## AlSiP3 (Pnma), interstitial fluorine, defect formation energy minimized over growth conditions
ML-r²SCAN with HSE06 band edges results
remark: further charges may be stable
formation energy with Fermi level in mid gap: 2.35 eV

## AcBN2 (P-1)
ML-r²SCAN+rVV10 results
remark: without LO-TO splitting
highest zone-center phonon: 1286 cm⁻¹

## amorphous La77As23 oxynitride with 15% N
ML-r²SCAN+rVV10 results
remark: a learned potential made the glass
density: 5.96 g/cm³

## C12H10BrNO (R3)
ML-DFT-r2SCAN results
static dielectric constant: 3.83

## Ba3Ca6CeHfPt4 (Pc)
ML-r²SCAN+rVV10 results
predicted band gap: 0.00 eV

## Ni2C2Te (C2/m)
ML-DFT-r2SCAN results
bulk modulus: 60 GPa

## W2PrSi2C (P4/mmm)
ML-DFT-r2SCAN results
phonon-limited resistivity at 300 K: 41.9 μΩ cm

## Sr in the Ag matrix (T = 600 K)
ML-DFT-r2SCAN results
free energy of segregation to grain boundaries: -0.90 eV